C2/m AlNbO4(20-1) on P42/mnm ZnF2(101)
functional: ML-r²SCAN+rVV10 with HSE06 band edges
conduction-band offset (AlNbO4 minus ZnF2): 0.62 eV

BiF3(101) grown on Bi2Te3(0001)
functional: ML-r²SCAN+rVV10 with HSE06 band edges
conduction-band offset (BiF3 minus Bi2Te3): 1.93 eV

Pnma Sr2Sn(100) on Cm InGa3N4(010) [wurtzite (11-20)]
functional: ML-r²SCAN+rVV10 with HSE06 band edges
conduction-band offset (Sr2Sn minus InGa3N4): 0.01 eV

cubic HfO2(111) grown on BaAgSb(0001), fit 2
functional: ML-r²SCAN+rVV10 with HSE06 band edges
conduction-band offset (HfO2 minus BaAgSb): -0.55 eV

F-43m HoNiSb(110) on Pm-3m CsHgF3(110)
functional: ML-r²SCAN+rVV10 with HSE06 band edges
remark: 4f levels left out
conduction-band offset (HoNiSb minus CsHgF3): 0.23 eV

Fm-3m SnF3(100) on P42/nmc HfO2(101)
functional: ML-r²SCAN+rVV10 with HSE06 band edges
conduction-band offset (SnF3 minus HfO2): -1.76 eV

CaO(100) grown on TaON(100)
functional: ML-r²SCAN+rVV10 with HSE06 band edges
conduction-band offset (CaO minus TaON): 3.66 eV

CaMnO3(001) grown on ZnO(10-10)
functional: ML-r²SCAN+rVV10 with HSE06 band edges
conduction-band offset (CaMnO3 minus ZnO): -1.03 eV